Machine-learning estimates for materials that may not exist.

NiAl(110) on N-ended MoN(11−20) (δ-MoN structure)
functional: ML-r²SCAN+rVV10
remark: this method failed a lab check
work of separation: 1.8 J/m²

Sr(001) on Na2O(110) (antifluorite structure)
functional: ML-r²SCAN+rVV10
remark: this method failed a lab check
work of separation: 0.9 J/m²

Cr(110) coating on rock salt-type KCl(110)
functional: ML-r²SCAN+rVV10
remark: this method failed a lab check
work of separation: 0.6 J/m²

Li(110) coating on orthorhombic perovskite-type CaZrO₃(001)
functional: ML-r²SCAN+rVV10
remark: this method failed a lab check
work of separation: 1.2 J/m²

Au(111) on Sc-ended ScB2(0001) (aluminium diboride structure)
functional: ML-r²SCAN+rVV10
remark: this method failed a lab check
work of separation: 3.9 J/m²

Ti(0001) on TiO2(110) (rutile structure)
functional: ML-r²SCAN+rVV10
remark: this method failed a lab check
work of separation: 3.6 J/m²

Sr(001) coating on wolframite-type MgWO₄(1̄11)
functional: ML-r²SCAN+rVV10
remark: this method failed a lab check
work of separation: 1.6 J/m²

W(110) coating on Al-terminated aluminium diboride-type AlB₂(0001)
functional: ML-r²SCAN+rVV10
remark: this method failed a lab check
work of separation: 4.5 J/m²

AgMg(110) coating on anti-CdI2-type Ta₂C(011̄1)
functional: ML-r²SCAN+rVV10
remark: this method failed a lab check
work of separation: 2.4 J/m²

Ni(111) coating on pseudobrookite-type Ta₃N₅(011)
functional: ML-r²SCAN+rVV10
remark: this method failed a lab check
work of separation: 2.1 J/m²

Rh(111) on TiSi2(111) (C49 structure)
functional: ML-r²SCAN+rVV10
remark: this method failed a lab check
work of separation: 4.6 J/m²

Cu(001) coating on cubic perovskite-type KMgF₃(110)
functional: ML-r²SCAN+rVV10
remark: this method failed a lab check
work of separation: 0.6 J/m²

V(110) coating on CrB-type VB(101)
functional: ML-r²SCAN+rVV10
remark: this method failed a lab check
work of separation: 5.4 J/m²

Cu(111) coating on zinc blende-type BAs(110)
functional: ML-r²SCAN+rVV10
remark: this method failed a lab check
work of separation: 2.1 J/m²

Sr(001) coating on C40-type NbSi₂(112̄1)
functional: ML-r²SCAN+rVV10
remark: this method failed a lab check
work of separation: 1.6 J/m²

Fe(110) coating on delafossite-type CuAlO₂(011̄2)
functional: ML-r²SCAN+rVV10
remark: this method failed a lab check
work of separation: 1.8 J/m²